Estimates, from a fitted model

Columns: ML-estimated band gap [eV]; ML-estimated heat of formation [eV per atom]; ML-estimated mean atomic volume [Å³ per atom]
Sr2Ni0.3Zn0.7TeO6, 3.97 -2.30 12.6
NaAlS2, 4.34 -1.47 22
Sr0.63Ba0.37CuSF, 3.15 -2.30 17.8
Rb2PdSe2, 1.52 -1.01 29
RuSi0.22Ge0.78, 0.17 -0.42 13.9
H3CaMnN3, 1.98 -0.50 10.1
Ba2NbP3, 1.00 -1.08 28
orthorhombic NdP0.6As0.4S (#62), 1.10 -1.75 22